Approximate values: calculated results with some random noise added.

Checked the approximate r2SCAN+rVV10 ideal work of separation for B-terminated ScB$_2$(11$\bar{2}$1) covered by CuAu(101) and got about 2.87 J/m2.
If you need the ideal work of separation for orthorhombic PtGeSe(010) deposited on orthorhombic RuAs$_2$(101), approximate r2SCAN+rVV10 gives about 2.5 J/m2.
The ideal work of separation obtained with approximate r2SCAN+rVV10 for R-3c Ba3W2O9(01-12) on Cmcm Ta3N5(001) is 1.18 J/m2.
We consider I41/amd Mo2N(001) on P21/m MoTe2(001), for which the approximate r2SCAN+rVV10 ideal work of separation is about 1.2 J/m2.
Going by approximate r2SCAN+rVV10, the ideal work of separation for LaAlO$_3$(10$\bar{1}$0) covered by Y(0001) (remark: this method failed its lab check) should be 1.37 J/m2.
Within the approximate r2SCAN+rVV10 approximation, the ideal work of separation for Cd(0001) on HfO2(001) (tetragonal zirconia structure) (remark: this method failed a lab check: a work of adhesion's change between two substrates) takes the value 0.10 J/m2.
In the case of Pm-3m SrZrO3(110) on P-4m2 InGaP2(100) [zincblende (110)], the ideal work of separation from approximate r2SCAN+rVV10 is about 1.5 J/m2.
This section concerns PbWO$_4$(101) covered by Pd(001) (remark: this method failed a lab check: a work of adhesion's change between two substrates), whose ideal work of separation in approximate r2SCAN+rVV10 is 1.3 J/m2.
Property: ideal work of separation; system: I4/m Nb4N5(001) on Fm-3m NbN(100); approximate r2SCAN+rVV10 value: 3.66 J/m2.
Entry for orthorhombic AuSn$_4$(010) deposited on cubic ErAs(100): approximate r2SCAN+rVV10 ideal work of separation = 1.07 J/m2.
